In3GaH12C12N8 (I41/a) | ML-r2SCAN+rVV10 | hole mass: 6.7 m₀
Sr21Nd6O26 (I4/mmm), (100) surface | ML-r²SCAN | E_surf: 0.51 J m-2
ZrSiSe/1L-PtTe2 junction | ML-r2SCAN+rVV10 with HSE06 band edges (remark: this method failed a lab check) | φBn: 0.92 eV
Lu3Ni29Ti5Zn (P31m, No. 157) | ML-r²SCAN | ωp: 2.13 eV
Hf3Mg2N10Sr3Zr2 (P1, No. 1), temperature: 300 | ML-r²SCAN | direction-averaged phonon thermal conductivity of the isotopically pure crystal at 300 K from the Boltzmann transport equation with r2SCAN: 5.0 W m⁻¹ K⁻¹
Hf4CuSi4/AlN(000-1) interface | ML-r2SCAN with HSE06 band edges (remark: this method failed a lab check) | φBn: 2.29 eV
amorphous Al2O3–SrO–Ta2O5 (34 mol% Al2O3, 58.2 mol% SrO, 7.8 mol% Ta2O5) | ML-r²SCAN (remark: a learned potential made the glass) | formation energy per atom: -3.18 eV atom⁻¹
BeNi2Zn (P2_1, No. 4) | ML-r²SCAN | elastic shear modulus: 68 GPa
amorphous In90Zn6Al4 oxide | ML-r²SCAN (remark: a learned potential made the glass) | low-frequency dielectric constant: 15.7
Ir2SiV (P4/mmm, No. 123) | ML-r²SCAN | bulk modulus B: 282 GPa
LaOBr(001) on CuInS2(110) | ML-r2SCAN+rVV10 with HSE06 band edges | Ev(film) - Ev(substrate): -2.18 eV
IrO2(110)/1L-GeS junction | ML-r2SCAN+rVV10 | unrelaxed work of separation W_sep: 2.77 J m-2
Sc3Sn4TiW2Zn2 (C2/c, No. 15) | ML-r²SCAN | estimated electronic band gap: 0.00 eV
In2Se3 (Cc, No. 9), La substituting for In, optimal growth conditions for forming the defect | ML-r2SCAN+rVV10 with HSE06 band edges (remark: further charges may be stable) | defect formation energy at mid-gap: 1.29 eV
As2In2Sr (P6_3/mmc, No. 194), As monovacancy | ML-r2SCAN+rVV10 with HSE06 band edges (remark: further charges may be stable) | ε(+1/0) − Ev: 0.10 eV
C12H10Cu2N4O8 (P21/c) | ML-r2SCAN+rVV10 | conduction-band effective mass: 15.0 m₀